Surrogate-model predictions for real and hypothetical materials (not calculations).

Formula  Space group  Case  Theory  Remark  Result
Te  R-3m  dilute Ir solute  ML-r2SCAN+rVV10  -  solution energy relative to the elemental solute -0.27 eV
melt-quenched amorphous 40.8Al2O3–59.2GeO2 (mol%)  -  -  ML-r2SCAN  a learned potential made the glass  energy of formation -2.66 eV atom⁻¹
Sr4Te2SeS4  P2, no. 3  -  ML-HSE06  -  electronic part of the relative permittivity (ε_el) 6.95
ordered Sc0.5Al0.5N  Pmc2_1, no. 26  single Al ↔ Sc site swap, charge: 0  ML-r2SCAN  -  energy required to interchange two atoms on nearby lattice sites -0.34 eV
melt-quenched amorphous 87HfO2–13SiO2 (mol%)  -  -  ML-r2SCAN+rVV10  a learned potential made the glass  formation energy E_f -3.63 eV atom⁻¹
Tl2SiZr3O12  R-3m, no. 166  -  ML-r2SCAN  -  bulk modulus B 159 GPa
hafnium monosulfide(10-11)  P6_3/mmc, no. 194  -  ML-r2SCAN  -  E_surf 1.41 J/m²
Rh3Po2(112)  I4/mmm, no. 139  -  ML-r2SCAN+D4  -  vacuum work function 4.27 eV